Estimates, from a fitted model

# ML-estimated work function [eV]; ML-estimated enthalpy of formation ΔH_f [eV/atom]
TlBiS3 4.97 -0.29
CrCoAs 4.36 -0.28
Co₁.₃La₁.₇O₄ 3.69 -2.78
Gd₂Si (#166) 2.91 -0.68